Estimates, from a fitted model

For each compound: ML-estimated fundamental band gap [eV]; ML-estimated characteristic Debye temperature [kelvin]; ML-estimated polycrystalline shear modulus [GPa]; ML-estimated volume per atom V₀ [Å³ per atom]; ML-estimated bulk modulus [GPa]
Zn₀.₀₃Cd₀.₉₇S is 2.45 218 18 25 61
K2Sn(AsO3)2 is 3.83 318 25 15.8 44.3
ZrAg₂Te₃ is 0.42 154 16 27 37.1
SrFe0.5Mg0.5O2 is 2.08 443 61 13.7 109
IrBi₂Te₄ is 0.12 147 19 30 37.7
CaTeMo2O9 is 3.26 318 27 13.9 55
Gd₃Co₅O₁₂ is 1.71 487 90 11.1 181
Rb1.84K0.16CuCl4 is 1.91 164 7.1 29 17.6
Ba₃Li₂S₄ is 3.55 278 26 26 42.8
SmFe₀.₀₁Co₀.₉₉O₂.₉₈₂ is 1.03 469 90 10.6 183
In0.95Al0.05Sb is 0.31 207 22 34 47.2
Pt₃PbO₄ is 0.85 252 46 13.5 168
Sr2NbMo0.9W0.1O6 is 0.81 473 80 12.8 166
Zn₂.₉Be₀.₁P₂ is 1.43 341 37 18.5 74
Cu₆Ni₃Ge₄SeS₁₃ is 1.33 323 30 18.5 74
Rb₂Ca₂S₂.₄Se₀.₆O₁₂ (space group #198) is 6.13 335 20 15.3 37.4
TlBi₀.₇As₀.₃Se₂ is 0.30 160 19 28 39.0
RbMgAs is 1.24 254 18 29 28.1
ordered Ba₀.₅Ca₀.₅F₂ is 10.63 351 31 16.4 63
AgTe₀.₁Mn₀.₉CrS₄ is 0.84 257 22 19.1 68
Rb₀.₈In₀.₈Sn₀.₂Se₂ is 2.09 151 11 32 18.4
AgGaSeTe is 1.44 187 17 27 46.2
Ni₀.₂₅Mg₀.₇₅O is 4.41 818 120 9.3 163
GaAgCl4O12 (space group P-1) is 3.71 241 11 14.9 21.3
CsCeAgTe₃ is 1.10 135 11 36 20.8
MgTi₁.₉₅Te₀.₀₅O₅ is 3.27 657 76 11.4 163
Na3B5SeO8 (space group P21/c) is 4.42 449 27 12.3 49.5
Pb₂CaCu₂(SO)₂ is 1.52 244 35 17.2 66
InAs₀.₀₅Sb₀.₉₅ is 0.16 208 22 34 47.3
Ti0.5Hf0.5NiSn is 0.45 380 70 18.1 129
TiNbZnSeN3 is 1.08 428 66 13.7 129
Cs2CuCl2Br2 is 1.91 122 5.7 34 14.9